Estimated by a model fitted to DFT

At the surrogate r²SCAN+rVV10 level, RbLaSe2 (10-14) (R-3m) on an AlSb (110) (F-43m) substrate shows a work of separation of 0.49 J/m².
At the surrogate r²SCAN+rVV10 level, R-3m Sb(0001) on Pmn21 TaIrTe4(001) shows a work of separation of 0.31 J/m².
According to surrogate r²SCAN+rVV10, Ca4Al6O13 (100) (I-43m) on a ThS2 (100) (Pnma) substrate has a work of separation of 0.93 J/m².
At the surrogate r²SCAN+rVV10 level, Cu (110) (Fm-3m) on a SrSe (100) (Fm-3m) substrate (remark: this method failed a lab check: work of separation) shows a work of separation of 0.99 J/m².